# Properties predicted by machine learning for materials that may not exist

ML-r2SCAN+rVV10 with HSE06 band edges gives Pmmn RuB2(001) on F-43m AlP(110) (remark: this method failed a lab check) an electron barrier of 0.89 eV. ML-HSE06 predicts that a fluorine dopant on an oxygen site (FO) in Y₃ScO₆ (space group Cmc2₁) (remark: further charges may be stable) has a transition level above valence band (+1/0) of 4.72 eV. ML-HSE06 predicts that Si₇AuAl₈O₁₆ (space group P6̄m2) has a predicted band gap of 0.00 eV. ML-r2SCAN+rVV10 gives ZnSbS₂Br (space group P2₁/m) a mean electron effective mass of 0.48 electron masses. ML-r2SCAN+rVV10 with HSE06 band edges predicts that ZnGa₂S₄ (100) with a GaSb (110) overlayer has a valence offset (film less substrate) of 2.22 eV. ML-HSEsol gives Ca₂ZnAs₂ (space group Cmc2₁) an electronic permittivity of 8.9. ML-r2SCAN+rVV10 predicts that amorphous B-La-Si-O (cation ratio B:La:Si = 36:36:28) (remark: a learned potential made the glass) has a Young's modulus of 67 GPa. ML-r2SCAN+rVV10 with HSE06 band edges predicts that a Pd (111)/CuBS₂ (101) stack (remark: this method failed a lab check) has an electron barrier of 1.74 eV. ML-r2SCAN+rVV10 predicts that PdSe₂ monolayer on a 1T-TaS₂ electrode has a unrelaxed work of separation of 0.29 J/m². ML-r2SCAN gives the (11-20) surface of Sr2IrZn6 (space group P-3m1) a surface energy of 0.78 J/m². ML-r2SCAN+rVV10 predicts that PuSe₂ (space group Fd3̄m) has a formation energy of -1.56 eV per atom. ML-HSE06+SOC predicts that the Al₀.₅₆₂₅Ga₀.₄₃₇₅As₀.₄₃₇₅P₀.₅₆₂₅/MgSe₁₋ₓTeₓ (x = 0.3125) heterojunction (substrate: GaAs(110)) (remark: this method failed a lab check) has an electron barrier from the first layer into the second of -0.03 eV. ML-r2SCAN predicts that YPd₂Se (space group I4/mmm) has a shear modulus of 26.8 GPa. ML-r2SCAN+rVV10 predicts that Rb₃Mn₂NpS₆ (space group C2/m) has a mean electron effective mass of 6.9 electron masses. ML-r2SCAN gives a dilute Ga solute in Ir (space group Fm-3m) a heat of solution from its element of -0.46 eV. ML-r2SCAN0 predicts that Y₄Zn₃O₉ (space group P2₁/c) has a static dielectric constant of 13.5.